Values estimated by a neural network for real and hypothetical materials:

Compound & Symmetry & Method & Result \\
\hline
HfTa2Co2AgInBi2 & P3m1 & ML-r2SCAN, quasi-harmonic to first order & mean linear thermal expansion coefficient at 300 K from r2SCAN 8.1 ppm/°C \\
As1 Ga1 Mn1 S4 & Pnma & ML-r²SCAN & shear modulus G 24.0 GPa \\